| compound | space group | method | onset of direct absorption at 10 per μm [eV] |
|---|---|---|---|
| C12H12Br2FeN2 | C2/c | ML-r2SCAN+rVV10 shifted to the HSE06 gap | 4.33 |
| silver indium iodide (Ag3InI4) | Cmmm | ML-r2SCAN+rVV10 shifted to the HSE06 gap | 3.07 |
| Be2Cd2Cl5P | Pna2_1 | ML-r2SCAN+rVV10 shifted to the HSE06 gap | 4.60 |
| Cs2Pd intermetallic | P6_3/mmc | ML-r2SCAN shifted to the HSE06 gap | 2.11 |
| C38H12F10N4 | Cmme | ML-r2SCAN+rVV10 shifted to the HSE06 gap | 1.93 |
| SbSe3Si | Pmm2 | ML-r2SCAN+rVV10 shifted to the HSE06 gap | 2.04 |
| gallium chromium molybdenum oxide (GaCrMoO6) | R-3m | ML-r2SCAN+U shifted to the HSE06 gap | 3.23 |
| O3SbZn | P-1 | ML-r2SCAN shifted to the HSE06 gap | 3.64 |
| ClHIIn | Pm | ML-r2SCAN+rVV10 shifted to the HSE06 gap | 3.62 |
| Ba6Bi2O5S2Se3 | P1 | ML-r2SCAN shifted to the HSE06 gap with spin–orbit coupling | 2.27 |
| potassium lithium sulfide (K3LiS2) | R-3c | ML-r2SCAN+rVV10 shifted to the HSE06 gap | 4.43 |
| I6PoRb2 | I4/m | ML-r2SCAN+rVV10 shifted to the HSE06 gap | 2.58 |